Estimated by a model fitted to DFT

We ran ML-r2SCAN+rVV10 on Tl(0001)/LaOCl(001) (remark: this method failed a lab check: a work of adhesion's change between two substrates) and found that its W_sep is 0.3 J/m².
We ran ML-r2SCAN+rVV10 on Ir2P(100)/MnIr(112) and found that its W_sep is 5 J/m².
We ran ML-r2SCAN+rVV10 on Fe(110)/Si-terminated RuSi(111) (remark: this method has passed no lab check, and failed one on pairs that react) and found that its W_sep is 3.9 J/m².
We ran ML-r2SCAN+rVV10 on Fm-3m Pd(100) on I41/amd Zr9S2(001) and found that its W_sep is 5 J/m².